Estimates for ideal, clean interfaces

{"compound": "Pm-3m TiRu(100) on Pnma Rb2ZnCl4(010)", "method": "surrogate r2SCAN+rVV10", "remark": "this method failed a lab check: work of separation", "work of separation [J m-2]": 0.7}